Estimated by a model fitted to DFT

cubic yttrium(III) oxide (Ia-3, No. 206), Mn-F pair (Mn_i–F_O) | ML-predicted HSE06 | binding energy of the complex ((F_O–Mn_i)⁺¹ from F_O⁺¹ + Mn_i⁰, > 0 is attractive) 0.16 eV
baddeleyite (zirconium oxide), N-In pair (N_O–In_Zr) | surrogate HSE06 | binding energy of the complex ((In_Zr–N_O)⁺³ from In_Zr⁻¹ + N_O⁺⁴, > 0 is attractive) 1.44 eV
MgO (Fm-3m), interstitial C next to interstitial Li | ML-estimated HSE06 | binding energy of the complex ((C_i–Li_i)⁰ from C_i⁻¹ + Li_i⁺¹, > 0 is attractive) 0.9 eV
rutile germanium oxide, H-Sc pair (H_i–Sc_Ge) | ML-estimated HSE06 | binding energy of the complex (neutral pair from neutral constituents, > 0 is attractive) 4.01 eV
molybdenite (molybdenum(IV) sulfide) (P63/mmc, No. 194), O-Ge pair (O_S–Ge_Mo) | surrogate HSE06 | binding energy of the complex (Fermi level at the valence band maximum, > 0 is attractive) 0.12 eV
4H-carborundum, Li-F pair (Li_i–F_Si) | ML-estimated HSE06 | binding energy of the complex (Fermi level at the conduction band minimum, > 0 is attractive) 3.52 eV
beta-gallia (C2/m, No. 12), vacancy-Nb pair (V_Ga–Nb_Ga) | estimated HSE06 | binding energy of the complex ((Nb_Ga–V_Ga)⁻² from Nb_Ga⁺¹ + V_Ga⁻³, > 0 is attractive) 1.63 eV
elemental silicon-I, interstitial vanadium adjacent to a substitutional Pd impurity | surrogate HSE06 | binding energy of the complex (neutral pair from neutral constituents, > 0 is attractive) 1.6 eV
rhombohedral lanthanum aluminum oxide (R-3c, No. 167), Ga-Ca pair (Ga_Al–Ca_La) | ML-HSE06 | binding energy of the complex (Fermi level at the conduction band minimum, > 0 is attractive) -0.01 eV
diamond-cubic germanium (Fd-3m, No. 227), interstitial vanadium adjacent to interstitial N | ML-HSE06 | binding energy of the complex (Fermi level at the valence band maximum, > 0 is attractive) 1.05 eV
wurtzite beryllia (P63mc, No. 186), N-B pair (N_O–B_Be) | ML-HSE06 | binding energy of the complex (neutral pair from neutral constituents, > 0 is attractive) 7.38 eV
zincite (zinc(II) oxide), Na-Hf pair (Na_Zn–Hf_Zn) | ML-predicted HSE06 | binding energy of the complex (Fermi level in the middle of the gap, > 0 is attractive) 1.06 eV
m-hafnium dioxide, Li-Be pair (Li_i–Be_i) | ML-predicted HSE06 | binding energy of the complex (Fermi level in the middle of the gap, > 0 is attractive) -0.27 eV
theta-aluminium oxide, Mg-As pair (Mg_Al–As_Al) | ML-predicted HSE06 | binding energy of the complex ((As_Al–Mg_Al)⁺¹ from As_Al⁺² + Mg_Al⁻¹, > 0 is attractive) 1.1 eV
zinc-blende Si0.5Ge0.5 (F-43m, No. 216), Cu-Bi pair (Cu_Si–Bi_Ge), ordered alloy | ML-predicted HSE06 | binding energy of the complex ((Bi_Ge–Cu_Si)⁰ from Bi_Ge⁺¹ + Cu_Si⁻¹, > 0 is attractive) 0.71 eV
h-BN (P6₃/mmc), defect pair of a bromine-on-nitrogen substitution and a copper-on-boron substitution | estimated HSE06 | binding energy of the complex ((Br_N–Cu_B)⁺¹ from Br_N⁺² + Cu_B⁻¹, > 0 is attractive) 3.63 eV
zinc-blende ZnS, Cl-La pair (Cl_i–La_Zn) | surrogate HSE06 | binding energy of the complex ((La_Zn–Cl_i)⁺¹ from La_Zn⁺¹ + Cl_i⁰, > 0 is attractive) 0.36 eV
wurtzite GaN (P63mc), B on Ga's site next to Hf on Ga's site | ML-estimated HSE06 | binding energy of the complex (neutral pair from neutral constituents, > 0 is attractive) 0.16 eV
zinc-blende gallium(III) arsenide, Be-P pair (Be_i–P_Ga) | ML-HSE06 | binding energy of the complex ((P_Ga–Be_i)⁰ from P_Ga⁰ + Be_i⁰, > 0 is attractive) 1.19 eV
bixbyite In2O3 (Ia-3), B on In's site next to C on O's site | ML-HSE06 | binding energy of the complex (Fermi level at the host's own trapped hole's level, > 0 is attractive) 1.93 eV
wurtzite AlN (P63mc), Ag on Al's site next to O on N's site | ML-HSE06 | binding energy of the complex ((Ag_Al–O_N)⁻¹ from Ag_Al⁻² + O_N⁺¹, > 0 is attractive) 2.02 eV
α-quartz silicon dioxide, Na-Al pair (Na_Si–Al_Si) | ML-estimated HSE06 | binding energy of the complex ((Al_Si–Na_Si)⁺¹ from Al_Si⁰ + Na_Si⁺¹, > 0 is attractive) 1.99 eV
fluorite calcium difluoride, F-Ge pair (F_i–Ge_Ca) | estimated HSE06 | binding energy of the complex ((Ge_Ca–F_i)⁻³ from Ge_Ca⁻² + F_i⁻¹, > 0 is attractive) -0.51 eV
beta-trisilicon tetranitride (P63/m, No. 176), Hf-Ca pair (Hf_Si–Ca_Si) | ML-predicted HSE06 | binding energy of the complex (neutral pair from neutral constituents, > 0 is attractive) 0.58 eV